These calculated values have been blurred a little, so none is exact

When B on Ga's site next to interstitial Ga in wurtzite GaN (P63mc) is calculated with approximate HSE06, the binding energy (positive if they attract) (B_Ga(0) + Ga_i(+1) + e⁻ → B_Ga–Ga_i(0)) is 3.78 eV. We ran approximate HSE06 on the Sn–Ca complex (Sn_Hf–Ca_Hf) in monoclinic HfO2 (P21/c, no. 14) (remark: some electrons of Ca_Hf–Sn_Hf(-4) may be the host's own) and found that its binding energy (positive if they attract) (Fermi level at the conduction band's bottom) is -0.54 eV. When Ge on Si's site next to Ge on Si's site in diamond cubic Si (Fd-3m) is calculated with approximate HSE06, the binding energy (positive if they attract) (Fermi level at the valence band's top) is -0.21 eV. We ran approximate HSE06 on the Zr–Ca complex (Zr_Al–Ca_Al) in AlN and found that its binding energy (positive if they attract) (Ca_Al(-1) + Zr_Al(+1) → Ca_Al–Zr_Al(0)) is 0.42 eV. When Mg on Hf's site next to Sr on Hf's site in HfZrO4 (Pc) (an ordered alloy) is calculated with approximate HSE06 (remark: the host may rearrange around Mg_Hf(0)), the binding energy (positive if they attract) (between neutral defects) is 1.55 eV. We ran approximate HSE06 on the Zn–Ti complex (Zn_Al–Ti_Al) in corundum (Al2O3) and found that its binding energy (positive if they attract) (between neutral defects) is 3.51 eV. We ran approximate HSE06 on the vacancy–Ge complex (V_O–Ge_Si) in alpha-quartz SiO2 (P3221, no. 154) (remark: Ge_Si–v_O(+2) may not be converged) and found that its binding energy (positive if they attract) (Ge_Si(0) + v_O(+2) → Ge_Si–v_O(+2)) is -0.01 eV. When the vacancy–Al complex (V_Ga–Al_Ga) in β-Ga2O3 (C2/m, no. 12) is calculated with approximate HSE06 (remark: Al_Ga–v_Ga(+1) can rearrange into a lower defect; Al_Ga–v_Ga can rearrange into a lower defect; v_Ga(+2) can rearrange into a lower defect; the host may rearrange around v_Ga(+2); v_Ga can rearrange into a lower defect), the binding energy (positive if they attract) (Fermi level at the host's own trapped hole's level) is -0.6 eV.